ML-HSE06 + SOC gives the interface of In0.75Ga0.25P with In0.5Ga0.5As0.8125P0.1875 on a (001) InP substrate (remark: this method failed a lab check) a conduction band offset (second layer relative to the first layer) of -0.26 eV.
ML-HSE06 + SOC gives the interface of GaAs with Zn0.4375Mg0.5625S0.6875Te0.3125 on a (001) InP substrate (remark: this method failed a lab check) a conduction band offset (second layer relative to the first layer) of 0.71 eV.
ML-HSE06 + SOC predicts that the interface of InAs with AlP on a (001) GaSb substrate (remark: this method failed a lab check) has a conduction band offset (second layer relative to the first layer) of 0.48 eV.
ML-HSE06 + SOC gives the interface of In0.5625Al0.4375P with GaP on a (001) In0.2Ga0.8As substrate (remark: this method failed a lab check) a conduction band offset (second layer relative to the first layer) of -0.26 eV.